Machine-learning estimates, not calculations

[surrogate r²SCAN+rVV10] Ca₃SiO(001) covered by ScPtSb(110): work of separation = 1.65 J/m²
[surrogate r²SCAN+rVV10] Re(101̄0) covered by TbMg(111): work of separation = 3.57 J/m²
[surrogate r²SCAN+rVV10] BaSi₂O₅(100) covered by BP(110): work of separation = 0.3 J/m²
[surrogate r²SCAN+rVV10] Au(110) covered by V₃Sb(110): work of separation = 4.49 J/m²